Properties predicted by machine learning for real and hypothetical materials (not calculations)

Compound	Space group	Case	Theory	κL [W/m·K]
La3Nd10Gd3O24	I-42m	at 300 K	ML-r2SCAN	5.0